VNi2 on top of InGaAs2(001)
functional: ML-r2SCAN with HSE06 band edges
remark: this method failed a lab check
Schottky barrier Φn: -0.01 eV

HfNi2Ga on O-terminated diamond(001)
functional: ML-r2SCAN with HSE06 band edges
remark: this method failed a lab check
Schottky barrier Φn: 3.11 eV

CaAl2 on α-Ga2O3(0001)
functional: ML-r2SCAN with HSE06 band edges
remark: this method failed a lab check
Schottky barrier Φn: -0.08 eV

HfB2 on top of β-Ga2O3(-201)
functional: ML-r2SCAN with HSE06 band edges
remark: this method failed a lab check
Schottky barrier Φn: -0.11 eV

Ni4B3 on ZnO(000-1)
functional: ML-r2SCAN with HSE06 band edges
remark: this method failed a lab check
Schottky barrier Φn: -0.19 eV

ZrGa on top of H-terminated diamond(100)
functional: ML-r2SCAN with HSE06 band edges
remark: this method failed a lab check
Schottky barrier Φn: 4.75 eV

TaNi3 on top of Cd2SeTe(110)
functional: ML-r2SCAN with HSE06 band edges
remark: this method failed a lab check
Schottky barrier Φn: -0.24 eV

Ti3SiC2 on top of β-Ga2O3(001)
functional: ML-r2SCAN with HSE06 band edges
remark: this method failed a lab check
Schottky barrier Φn: -0.13 eV

TiNi on top of AlGaAs2(001)
functional: ML-r2SCAN with HSE06 band edges
remark: this method failed a lab check
Schottky barrier Φn: 0.76 eV

SrVO3 on AlN(10-10)
functional: ML-r2SCAN with HSE06 band edges
remark: this method failed a lab check
Schottky barrier Φn: 3.49 eV

ZrIr3 on top of GaN(10-10)
functional: ML-r2SCAN with HSE06 band edges
remark: this method failed a lab check
Schottky barrier Φn: 1.20 eV

Ni2B on top of ZnO(0001)
functional: ML-r2SCAN with HSE06 band edges
remark: this method failed a lab check
Schottky barrier Φn: -0.45 eV

ScIr2 on AlGaAs2(110)
functional: ML-r2SCAN with HSE06 band edges
remark: this method failed a lab check
Schottky barrier Φn: 0.71 eV

NbCr2 on top of β-Ga2O3(001)
functional: ML-r2SCAN with HSE06 band edges
remark: this method failed a lab check
Schottky barrier Φn: 0.15 eV

Nb3Pt on InGaP2(001)
functional: ML-r2SCAN with HSE06 band edges
remark: this method failed a lab check
Schottky barrier Φn: 0.76 eV

Hf5Sn3 on top of 6H-SiC(0001)
functional: ML-r2SCAN with HSE06 band edges
remark: this method failed a lab check
Schottky barrier Φn: 0.75 eV